Neither calculated nor measured, every value below is a machine-learned model's estimate of what the named method would find. Some random noise has been added.

According to estimated r2SCAN, the interface segregation energy (referenced to the dopant inside the semiconductor, negative if the best interface site attracts it) for one Sb atom in place of a host Si atom at the interface that SiGe(110) forms with Cr (bcc) (remark: an idealized interface) equals -0.6 eV.
For a single Cl atom replacing F and Cu at an interstitial site in adjacent positions in the CaF2 (Fm-3m) lattice, estimated HSE06 gives the binding energy (neutral pair relative to its separate neutral parts, positive if bound) as about 0.23 eV.
In the case of Pt at an interstitial site paired with Si at a site normally held by As at nearest-neighbour distance in zinc-blende GaAs, the pair dissociation energy (energy needed to split the neutral pair into isolated neutral defects) from estimated HSE06 is about 1.45 eV.
The estimated r2SCAN segregation energy (best interface site versus semiconductor bulk, negative values favour pile-up) for a single Se atom replacing Ge at the boundary between Ge(001) and a film of Eu (remark: an idealized interface) is -4.4 eV.
For the pair binding strength (energy by which the neutral pair lies below its separate neutral constituents) of the 1NN complex of a vacancy on the Ga sublattice with one Hf atom in an interstitial position in zinc-blende GaP, estimated HSE06 yields about 5.5 eV.
For Al on a host lattice site at the interface that Si(001) forms with ScP (relaxed from COD 2310238) (remark: an idealized interface), the energy of segregation (dopant at the optimal interface site minus dopant in the semiconductor) expected from estimated r2SCAN is -1.3 eV.
The estimated HSE06 value of the defect-pair binding energy for one Co atom in place of a host Ge atom in the first coordination shell of a vacancy left by a missing Ge atom in GeO2 (P3121) (remark: all defects neutral) is 3.3 eV.
Density functional theory with estimated HSE06 puts the neutral complex binding energy for GaAs (F-43m) containing an interstitial S atom and an interstitial vanadium atom as nearest neighbours at 1.4 eV.
Question: For K(110) on rock salt-type TaN(110) with 0.33 ML of P where the two meet (remark: this method has passed no lab check, and failed one on pairs that react), what is the relaxed separation work in estimated r2SCAN+rVV10? Answer: 1.67 J/m2.
For a system consisting of the O_i defect trapped at a vacant Y site in Y2O3, the estimated HSE06 pair binding energy (energy of the isolated neutral defects minus that of the neutral pair) is 1.83 eV.
With the estimated r2SCAN functional, the relaxed separation work for rhombohedral trifluoride-type AlF3(01-12) coated with Pt(111), with Cr at 0.20 monolayer coverage at the boundary (remark: not checked against measurements) works out to about 0.4 J/m2.
In this work, the defect binding energy (pair and separate parts all uncharged, positive means bound) for ZnTe with vanadium occupying one Zn site sitting right next to a single Pd atom replacing Zn at the estimated HSE06 level is about 1.1 eV.
What does estimated HSE06 give for the defect-pair binding energy (all species neutral, positive for attraction) of Ge with N at a site normally held by Ge sitting right next to substitutional Ca? about 3.06 eV.
